# Machine-learning estimates for materials that may not exist (not first-principles results)

With ML-r2SCAN meta-GGA, we obtain for MnRb2Ge in P-42c (temperature: 300) a mean lattice thermal conductivity with one isotope of each element at 300 K by the Boltzmann equation in r2SCAN of 0.78 W/(m K).

Calculations on Be13Sn2Te14 in P2221 with ML-r²SCAN+rVV10 yield a mean lattice thermal conductivity with one isotope of each element at 300 K by the Boltzmann equation in r2SCAN of 5.0 W/(m K).

With ML-r2SCAN meta-GGA, we obtain for ordered Hg0.5Cd0.5P2 in Pc (temperature: 300) a mean lattice thermal conductivity with one isotope of each element at 300 K by the Boltzmann equation in r2SCAN of 1.86 W/(m K).

Calculations on Ba3PtZrS6 in P3221 with ML-r²SCAN+rVV10 yield a mean lattice thermal conductivity with one isotope of each element at 300 K by the Boltzmann equation in r2SCAN of 1.31 W/(m K).

With ML-r²SCAN+rVV10, we obtain for GeS3 in C2221 (300 K) an isotopically pure lattice thermal conductivity of 3.3 W/(m K).

Calculations on Lu2ThO5 in Cmcm with ML-r2SCAN meta-GGA yield a mean lattice thermal conductivity with one isotope of each element at 300 K by the Boltzmann equation in r2SCAN of 9.9 W/(m K).

With ML-r2SCAN meta-GGA, we obtain for GaMgAgSe3 in Cm a mean lattice thermal conductivity with one isotope of each element at 300 K by the Boltzmann equation in r2SCAN of 1.69 W/(m K).

With ML-r2SCAN meta-GGA, we obtain for Y2PbF8 in C2/m (300 K) an isotopically pure lattice thermal conductivity of 2.02 W/(m K).

Calculations on InAc8K2F29 in P-1 (300 K) with ML-r2SCAN meta-GGA yield an isotopically pure lattice thermal conductivity of 1.29 W/(m K).

With ML-r²SCAN+U, we obtain for Mn3Cr2NbP6O24 in P1 (300 K) an isotopically pure lattice thermal conductivity of 1.79 W/(m K).

With ML-r2SCAN meta-GGA, we obtain for Hg3SrBa2Te6 in Pm a mean lattice thermal conductivity with one isotope of each element at 300 K by the Boltzmann equation in r2SCAN of 0.36 W/(m K).

With ML-r²SCAN+rVV10, we obtain for FeLiSeS in Pna21 (temperature: 300) a mean lattice thermal conductivity with one isotope of each element at 300 K by the Boltzmann equation in r2SCAN of 6.7 W/(m K).